Machine-learning estimates, not calculations

When F$_{O}$–Ta$_{Zn}$ in zincite (zinc monoxide) is calculated with ML-predicted hybrid DFT (HSE06), the pairing energy ((F$_{O}$–Ta$_{Zn}$)[+3] formed from F$_{O}$[+1] + Ta$_{Zn}$[+2], positive means attraction) is -1.18 eV.
We ran ML-estimated hybrid DFT (HSE06) on Sn on W's site next to Ta on W's site in 2H-WSe2 (P63/mmc) and found that its pairing energy (neutral defects, positive means attraction) is 0.05 eV.
We ran ML-hybrid DFT (HSE06) on As$_{C}$–Li$_{C}$ in carbon (Fd$\bar{3}$m, no. 227) and found that its pairing energy ((As$_{C}$–Li$_{C}$)[-1] formed from As$_{C}$[+1] + Li$_{C}$[-2], positive means attraction) is 3.98 eV.
We ran ML-predicted hybrid DFT (HSE06) on Al$_{Zr}$–Ba$_{Hf}$ in hafnium zirconate (Pc, no. 7) (ordered alloy phase) and found that its pairing energy ((Al$_{Zr}$–Ba$_{Hf}$)[-3] formed from Al$_{Zr}$[-1] + Ba$_{Hf}$[-2], positive means attraction) is 0.3 eV.
When La$_{B}$–Cl$_{i}$ in cubic boron nitride is calculated with ML-predicted hybrid DFT (HSE06), the pairing energy (p-type limit, E$_{F}$ = E$_{v}$, positive means attraction) is 0.19 eV.
We ran ML-predicted hybrid DFT (HSE06) on Na$_{Be}$–Zn$_{Be}$ in bromellite (beryllium monoxide) and found that its pairing energy ((Na$_{Be}$–Zn$_{Be}$)[-3] formed from Na$_{Be}$[-1] + Zn$_{Be}$[-2], positive means attraction) is -0.85 eV.
We ran surrogate hybrid DFT (HSE06) on V$_{In}$–O$_{i}$ in CuAu-type InGaAs$_{2}$ (ordered alloy phase) and found that its pairing energy ((V$_{In}$–O$_{i}$)[-1] formed from V$_{In}$[-1] + O$_{i}$[0], positive means attraction) is 0.95 eV.
When Sc$_{Hf}$–Te$_{O}$ in monoclinic hafnium(IV) oxide (P2$_{1}$/c, no. 14) is calculated with ML-predicted hybrid DFT (HSE06), the pairing energy ((Sc$_{Hf}$–Te$_{O}$)[-3] formed from Sc$_{Hf}$[-1] + Te$_{O}$[-2], positive means attraction) is 0.23 eV.
We ran ML-estimated hybrid DFT (HSE06) on C$_{Al}$–F$_{i}$ in alpha-aluminum(III) oxide (R$\bar{3}$c, no. 167) and found that its pairing energy ((C$_{Al}$–F$_{i}$)[0] formed from C$_{Al}$[+1] + F$_{i}$[-1], positive means attraction) is 1.89 eV.
We ran ML-predicted hybrid DFT (HSE06) on C$_{Ge}$–O$_{Ge}$ in germanium-I and found that its pairing energy (neutral defects, positive means attraction) is 0.82 eV.
We ran estimated hybrid DFT (HSE06) on Ta on B's site next to a vacancy of B in cubic BAs (F-43m) and found that its pairing energy (neutral defects, positive means attraction) is 2.59 eV.
When Ga$_{O}$–Sb$_{Mg}$ in B1 magnesium monoxide is calculated with surrogate hybrid DFT (HSE06), the pairing energy ((Ga$_{O}$–Sb$_{Mg}$)[-1] formed from Ga$_{O}$[-1] + Sb$_{Mg}$[0], positive means attraction) is 1.56 eV.
When C$_{As}$–Mg$_{Ga}$ in zinc-blende gallium monoarsenide is calculated with ML-hybrid DFT (HSE06), the pairing energy ((C$_{As}$–Mg$_{Ga}$)[-2] formed from C$_{As}$[-1] + Mg$_{Ga}$[-1], positive means attraction) is -0.15 eV.
When Sn$_{Y}$–V$_{Y}$ in C-type yttrium sesquioxide is calculated with ML-estimated hybrid DFT (HSE06), the pairing energy ((Sn$_{Y}$–V$_{Y}$)[+2] formed from Sn$_{Y}$[+1] + V$_{Y}$[+1], positive means attraction) is 0.52 eV.
We ran estimated hybrid DFT (HSE06) on C$_{Al}$–S$_{N}$ in wurtzite aluminium nitride (P6$_{3}$mc, no. 186) and found that its pairing energy ((C$_{Al}$–S$_{N}$)[-1] formed from C$_{Al}$[-2] + S$_{N}$[+1], positive means attraction) is 3.08 eV.
We ran estimated hybrid DFT (HSE06) on C$_{Sn}$–Mn$_{Sn}$ in rutile tin(IV) oxide and found that its pairing energy ((C$_{Sn}$–Mn$_{Sn}$)[+1] formed from C$_{Sn}$[0] + Mn$_{Sn}$[+1], positive means attraction) is 0.75 eV.
When B on Hf's site next to Mg on Hf's site in HfSiO4 (I41/amd) is calculated with ML-hybrid DFT (HSE06), the pairing energy ((B$_{Hf}$–Mg$_{Hf}$)[-3] formed from B$_{Hf}$[-1] + Mg$_{Hf}$[-2], positive means attraction) is -0.32 eV.
We ran ML-predicted hybrid DFT (HSE06) on Fe$_{Cd}$–N$_{Te}$ in sphalerite-type cadmium(II) telluride and found that its pairing energy (n-type limit, E$_{F}$ = E$_{c}$, positive means attraction) is 0.09 eV.
When F$_{S}$–Ta$_{W}$ in 2H-tungsten(IV) sulfide is calculated with surrogate hybrid DFT (HSE06), the pairing energy ((F$_{S}$–Ta$_{W}$)[0] formed from F$_{S}$[+1] + Ta$_{W}$[-1], positive means attraction) is 0.96 eV.
When a complex of an Y-on-Si substitution and vanadium in an interstitial position in 4H-carborundum is calculated with ML-estimated hybrid DFT (HSE06), the pairing energy ((Y$_{Si}$–vanadium$_{i}$)[-1] formed from Y$_{Si}$[-1] + vanadium$_{i}$[0], positive means attraction) is 0.74 eV.
We ran surrogate hybrid DFT (HSE06) on Cd$_{Si}$–Zn$_{Si}$ in α-quartz silicon(IV) oxide (P3$_{2}$21, no. 154) and found that its pairing energy ((Cd$_{Si}$–Zn$_{Si}$)[-1] formed from Cd$_{Si}$[-1] + Zn$_{Si}$[0], positive means attraction) is 1.56 eV.
When W$_{In}$–Cu$_{i}$ in bixbyite diindium trioxide (Ia$\bar{3}$, no. 206) is calculated with ML-hybrid DFT (HSE06), the pairing energy ((W$_{In}$–Cu$_{i}$)[+4] formed from W$_{In}$[+3] + Cu$_{i}$[+1], positive means attraction) is -0.92 eV.
We ran ML-predicted hybrid DFT (HSE06) on Ta$_{Ca}$–Co$_{i}$ in cubic calcium difluoride and found that its pairing energy ((Ta$_{Ca}$–Co$_{i}$)[+2] formed from Ta$_{Ca}$[+1] + Co$_{i}$[+1], positive means attraction) is 0.22 eV.
When P$_{O}$–W$_{Zn}$ in indium gallium zinc oxide (P2/m, no. 10) (ordered alloy phase) is calculated with ML-hybrid DFT (HSE06), the pairing energy ((P$_{O}$–W$_{Zn}$)[+8] formed from P$_{O}$[+4] + W$_{Zn}$[+4], positive means attraction) is -3.06 eV.